Values estimated by a neural network for materials that may not exist

Calculations on Cr3Al5 in I4/mmm with ML-DFT-r2SCAN yield a LSPR quality factor −ε′/ε″ (λ = 633 nm) of 0.02.
Calculations on orthorhombic GeLa2Mo3 in Pmm2 with ML-DFT-r2SCAN yield a LSPR quality factor −ε′/ε″ (λ = 633 nm) of 0.04.
With ML-r2SCAN+rVV10, we obtain for orthorhombic BiInNi in Cmcm a LSPR quality factor −ε′/ε″ (λ = 633 nm) of 0.23.
Calculations on tetragonal AlCa2Ga4Hf3 in P-4m2 with ML-DFT-r2SCAN yield a LSPR quality factor −ε′/ε″ (λ = 633 nm) of 0.05.
Calculations on Rh2Ru3Si2 in R3m with ML-DFT-r2SCAN yield a LSPR quality factor −ε′/ε″ (λ = 633 nm) of 0.17.
With ML-DFT-r2SCAN, we obtain for rhombohedral La4Ni3 in R-3m a LSPR quality factor −ε′/ε″ (λ = 633 nm) of 0.08.
Calculations on rhombohedral La3PtRh2 in R-3c with ML-DFT-r2SCAN yield a LSPR quality factor −ε′/ε″ (λ = 633 nm) of 0.06.
Calculations on orthorhombic P2Pt5 in Cmcm with ML-DFT-r2SCAN yield a LSPR quality factor −ε′/ε″ (λ = 633 nm) of 0.07.
With ML-DFT-r2SCAN, we obtain for monoclinic Au2La8Zn in C2/m a LSPR quality factor −ε′/ε″ (λ = 633 nm) of 0.56.
Calculations on monoclinic Ag4CaPd in C2/m with ML-DFT-r2SCAN yield a LSPR quality factor −ε′/ε″ (λ = 633 nm) of 1.08.
With ML-DFT-r2SCAN, we obtain for orthorhombic GaIr2La in Amm2 a LSPR quality factor −ε′/ε″ (λ = 633 nm) of 0.10.
Calculations on monoclinic Cu2Mg3Pd4Rh6 in Pm with ML-DFT-r2SCAN yield a LSPR quality factor −ε′/ε″ (λ = 633 nm) of 0.62.
Calculations on tetragonal Pt5Ti2V in P4/mmm with ML-DFT-r2SCAN yield a LSPR quality factor −ε′/ε″ (λ = 633 nm) of 0.00.
Calculations on rhombohedral Ca3O4Pr in R-3m with ML-DFT-r2SCAN yield a LSPR quality factor −ε′/ε″ (λ = 633 nm) of 0.70.
Calculations on cubic GaPdSb in F-43m with ML-DFT-r2SCAN yield a LSPR quality factor −ε′/ε″ (λ = 633 nm) of 0.06.
With ML-DFT-r2SCAN, we obtain for hexagonal In3MgRh15Ta5Ti8 in P6/mmm a LSPR quality factor −ε′/ε″ (λ = 633 nm) of 0.00.